Calculated results with some random noise added

Si on Zr's site next to a vacancy of O in monoclinic ZrO2 (space group P21/c) was studied in approximate HSE, where its (0/2+) CTL above the VBM equals 3.28 eV. A complex of aluminum incorporated on the silicon sublattice and a carbon-on-silicon antisite in β-SiC was studied in approximate HSE (remark: Al_Si(0) may not be converged), where its Eb for neutral pair from neutral constituents (energy cost of separating the pair) equals 0.26 eV. Ni_i migration in rhombohedral Al2O3 (space group No. 167) (corundum, q=+2, unpaired electrons: 2) was studied in approximate r²SCAN (remark: By the program's test, r2SCAN's top is a crossing of two electronic states, and not a smooth saddle), where its 3D migration energy barrier Em equals 3.47 eV. Within approximate HSE, S on O's site next to W on Hf's site in monoclinic HfO2 (space group P21/c) (remark: S_O–W_Hf(+6) may not be converged; the host may rearrange around S_O–W_Hf(+6); a level of S_O–W_Hf may be missing) is found to have a (4+/6+) CTL above the VBM of 0.63 eV. A complex of substitutional gallium and substitutional antimony in Si was studied in approximate HSE, where its Eb for n-type limit, EF = Ec (energy cost of separating the pair) equals 0.28 eV. Within approximate HSE, Ge_i migration in monoclinic Ga2O3 (space group No. 12) (β-phase, q=+2) is found to have a migration energy (Em) parallel to [0 1 0] of 1.02 eV. Al on Hf's site next to Ti on Hf's site in HfZrO4 (space group Pc) (an ordered alloy) was studied in approximate HSE (remark: Al_Hf–Ti_Hf can rearrange into a lower defect), where its Eb for (Al_Hf–Ti_Hf)′ formed from Al_Hf′ + Ti_Hf× (energy cost of separating the pair) equals 0.03 eV. A complex of substitutional aluminum and the carbon self-interstitial in cubic C (space group No. 227) was studied in approximate HSE (remark: Al_C–C_i(+2) has rearranged away from the named sites), where its Eb for (Al_C–C_i)•• formed from Al_C• + C_i• (energy cost of separating the pair) equals 4.07 eV.